CsPd2F7 [C2/c]; ML-r²SCAN; predicted energy gap 1.05 eV
Ti7HN8 [Fm-3m], N migration by the vacancy mechanism, path: the easiest; ML-r2SCAN on a learned potential's paths; migration energy 3.26 eV